ML-r2SCAN+rVV10 gives the (011) surface of Ru3PdGa4 [Pmmm] a γ_surf of 2.2 J/m^2.
ML-r²SCAN predicts that YLa₃O₆ [Cmcm] (temperature: 300) has an isotopically pure average lattice thermal conductivity at 300 K (r2SCAN, BTE) of 6 W/(m K).
ML-r²SCAN predicts that HfLiYSe₄ [Imma] has an electron effective mass of 0.4 m_0.
ML-r²SCAN predicts that U3NbC4 [P2/c] has a shear modulus of 98 GPa.
ML-r2SCAN+rVV10 predicts that As-Se-Sb glass (32 at.% Se and 17 at.% Sb, balance As) (remark: a learned potential made the glass) has a Young's modulus E of 22 GPa.
ML-HSE06 gives Li₂₄Zr₆Se₂₉ [Cm] an estimated band-gap energy of 1.7 eV.
ML-HSE06 with spin–orbit coupling gives In₀.₅₆₂₅Al₀.₄₃₇₅As₀.₄₃₇₅P₀.₅₆₂₅/InAlP (In fraction 0.5) (substrate: GaAs(001)) (remark: this method failed a lab check) a conduction-band offset (In₀.₅Al₀.₅P minus In₀.₅₆₂₅Al₀.₄₃₇₅As₀.₄₃₇₅P₀.₅₆₂₅) of -0.1 eV.
ML-r²SCAN gives Y₂SbIr₃(011̄2) surface [R3̄m] a vacuum work function of 3.8 eV.
ML-r2SCAN+rVV10 predicts that barium zirconium trisulfide (BaZrS₃) [Pnma] has a hole eff. mass of 1.3 m_0.
ML-HSE06 predicts that a S-on-Ag antisite in Ag₂S₃ [Fdd2] (remark: further charges may be stable) has a (1+/0) defect level above the top of the valence band of 0.3 eV.
ML-r2SCAN+rVV10 predicts that In0.44Te0.43Al0.13Ox glass (remark: a learned potential made the glass) has a formation energy E_f of -1.7 eV atom⁻¹.
ML-r²SCAN gives a dilute Co solute in Hf [P63/mmc] a solution enthalpy referenced to the pure solute element of 1.1 eV.
ML-GGA-PBEsol predicts that Ni₃Tc₂Ga₄Ti₂Mg₆ [P3̄1m] has an estimated band-gap energy of 0.0 eV.
ML-HSE06 predicts that PbIrZrSrF₆ [P1̄] has an estimated band-gap energy of 0.8 eV.
ML-r2SCAN+rVV10 predicts that C20H20N10SnO2S4 [P-1] has an electron effective mass of 6 m_0.
ML-r²SCAN predicts that SrCaSi [Aea2] has an average linear thermal expansivity at T = 300 K of 14 10⁻⁶/K.